Estimates, from a fitted model

For each compound: ML-estimated volume per atom [Å³]; ML-estimated melting point [K]; ML-estimated enthalpy of formation from the elements [eV atom⁻¹]; ML-estimated volume modulus [gigapascals]; ML-estimated Debye characteristic temperature [kelvin]
FeTe₀.₅Se₀.₅O₃Cl 16.33 870 -1.24 38 272
P₂RbSe₇Sm 28.3 960 -0.86 20 164
AsH₃O₇W 11.61 680 -1.50 33 301
B₂Ba₂S₁₀Si₂Sr 22.6 1400 -1.42 42 288
F₅GaH₁₀N₂O 8.08 510 -1.37 28 398
Rb2ScSn2P3O14 14.58 1600 -2.60 72 442
barium vanadium zinc nitride (Ba₅V₂Zn₂N₈) 17.67 1600 -0.96 80 306
MgGaSi2Cl10 27.0 390 -1.50 13 185
GdV4HO12 13.11 1200 -2.52 76 370
B₃LaNa₄O₁₀ (space group Cm) 12.54 1200 -2.54 64 419
CsHCN₂ 17.59 720 -0.38 21 190
Eu₂O₆Te 13.11 1800 -2.61 130 379
MnBi₂Se₃.₇₅S₀.₂₅ (space group C2/m) 26.5 1000 -0.47 37 166
B₄Cs₂H₂₀MgN₄ (space group I4₁/a) 11.33 600 -0.39 15 282
bismuth neodymium iodide (BiNdI₄) (space group C2/c) 41.4 850 -1.09 17 113
potassium nickel bromide (K₃NiBr₅) 31.7 800 -1.53 14 155
thulium iron boride (TmFe₄B) 12.73 1700 -0.26 160 413
Ba5P3O12(O2) 14.97 1900 -3.20 75 352
mercury gold chloride (Hg₀.₉₉Au₀.₀₁Cl) 27.4 510 -0.68 18 117
Ta3Cl8 (space group R-3m) 23.0 870 -1.44 26 188
sodium silver silicide (Na₃Ag₂Si₃) 21.8 890 -0.08 37 280
Li₂O₇Si₂Ti 10.92 1400 -3.02 80 640
TaH₆C₂SeCl₅ 17.06 440 -0.68 10 171
bismuth iodide (Bi₆I₇) 40.0 620 -0.34 16 101
CaGe₂Ni₂ 16.62 1400 -0.55 90 323
CaH₄Na₂O₁₀Se₂ 11.70 790 -1.50 40 367
K₁.₅Na₁.₅LuSi₂O₇ 14.22 1600 -3.01 73 439
Cr₄Cu₃P₆S₂₄ 20.6 990 -0.48 34 282
Ho-Ti-Au compound HoTiAu₂ 19.32 1700 -0.68 120 192
(NCl4)2ZrOF4 22.0 310 -1.01 9 170
Al-Ni-Sn compound AlNi₂Sn 13.63 1500 -0.42 140 313
KNbO2F 13.66 1600 -2.82 120 454